| crystal | symmetry | case | functional | surface formation energy [J/m^2] |
|---|---|---|---|---|
| Ti$_3$NbIn$_2$C$_2$ (titanium niobium indium carbide) | P$\bar{3}$, trigonal | (0001) surface | ML-DFT-r2SCAN | 1.74 |
| CaGa2Se4 | Cccm | (101) surface | ML-r2SCAN+rVV10 | 0.41 |
| MgSb2 | Pna21 | (001) surface | ML-r2SCAN+rVV10 | 0.46 |
| AuZr$_4$N$_3$ (gold zirconium nitride) | P4$_2$/mcm, tetragonal | (111) surface | ML-DFT-r2SCAN | 1.67 |
| CuIn$_3$As$_2$Sn$_2$ | P$\bar{4}$m2, tetragonal | (001) surface | ML-r2SCAN+rVV10 | 0.62 |
| La3Th3Si4 | Amm2 | (011) surface | ML-DFT-r2SCAN | 1.13 |
| Lu2ZrO5 | Cmcm | (100) surface | ML-DFT-r2SCAN | 1.06 |
| BaLaSn3 | Cmcm | (001) surface | ML-DFT-r2SCAN | 0.53 |
| U-Mo compound UMo$_{26}$ | Im$\bar{3}$m, cubic | (100) surface | ML-DFT-r2SCAN | 3.15 |
| Ca$_2$RhNbN$_4$ (calcium rhodium niobium nitride) | P2$_1$/m, monoclinic | (10$\bar{1}$) surface | ML-DFT-r2SCAN | 0.92 |
| Y-Pd-Ga compound Y$_3$Pd$_2$Ga$_9$ | Immm, orthorhombic | (001) surface | ML-DFT-r2SCAN | 1.18 |
| Nd-Pt-Cu compound Nd$_3$Pt$_8$Cu$_3$ | C2/m, monoclinic | (131) surface | ML-DFT-r2SCAN | 1.49 |
| V-Ni compound V$_2$Ni | I4/mmm, tetragonal | (101) surface | ML-DFT-r2SCAN | 2.79 |
| GdTa3O9 | P21/m | (100) surface | ML-DFT-r2SCAN | 1.10 |
| Tm$_4$HfN$_5$ (thulium hafnium nitride) | C2/m, monoclinic | (201) surface | ML-DFT-r2SCAN | 1.80 |
| InBN$_2$ | Pna2$_1$, orthorhombic | (100) surface | ML-DFT-r2SCAN | 1.25 |